# Values estimated by a neural network for real and hypothetical materials (not first-principles results)

Within ML-DFT (r2SCAN), Ca$_3$MoO$_5$ (P2$_1$/c) is found to have a shear modulus of 65 GPa.
a-Ge$_{57}$Se$_{43}$ was studied in ML-r2SCAN+rVV10 (remark: a learned potential made the glass), where its formation energy equals -0.06 eV/atom.
a-As$_{13}$Se$_{87}$ was studied in ML-r2SCAN with HSE06's shift (remark: a learned potential made the glass; this method failed a lab check), where its predicted Tauc gap equals 1.48 eV.
a-Ge$_{51}$In$_4$Te$_{45}$ was studied in ML-r2SCAN+rVV10 (remark: a learned potential made the glass), where its density equals 5.55 g/cm³.
Pd$_3$Cu$_2$Se$_2$ (Cmmm) was studied in ML-DFT (r2SCAN), where its bulk modulus equals 99 GPa.
GaPtSbO₆ (P3̄1c) was studied in ML-hybrid DFT (HSE06), where its electronic permittivity equals 4.99.
Within ML-r2SCAN with HSE06 band edges, a Tb dopant on a Hg site in ordered Hg$_{0.5}$Zn$_{0.5}$S (P$\bar{4}$m2) (under the most favorable growth conditions for the defect) (remark: further charges may be stable) is found to have a formation energy with Fermi level in mid gap of 0.79 eV.
Within ML-r2SCAN+rVV10 with HSE06 band edges, an Al dopant on a Mg site in Ba$_2$MgBiSb (Cmc2$_1$) (remark: further charges may be stable) is found to have a transition level above valence band (0/-1) of 1.21 eV.